Surrogate-model predictions

V2GaC(0001)/LaCu2(10-10) stack by estimated r2SCAN+rVV10 => work of separation 3.4 J/m²
Cu2CdGeTe4(001)/CsPbCl3(100) stack by estimated r2SCAN+rVV10 => work of separation 0.34 J/m²
Fm-3m Pt(111) on R-3c IrF3(0001) by estimated r2SCAN+rVV10 (remark: this method failed a lab check: work of separation) => work of separation 1.92 J/m²
Y(0001) on a B-terminated W2B(001) substrate by estimated r2SCAN+rVV10 (remark: this method has passed no lab check, and failed one on pairs that react) => work of separation 3.51 J/m²
HfB12(111)/Ni3B(010) stack by estimated r2SCAN+rVV10 => work of separation 5.76 J/m²
P63/mmc V2AlC(10-10) on Imm2 Cu2GeTe3(010) by estimated r2SCAN+rVV10 => work of separation 1.08 J/m²
ScAl3N4(010) [wurtzite (11-20)]/InGaN2(010) [wurtzite (10-10)] stack by estimated r2SCAN+rVV10 => work of separation 1.89 J/m²
t-ZrO2(101)/RbN3(100) stack by estimated r2SCAN+rVV10 => work of separation 0.73 J/m²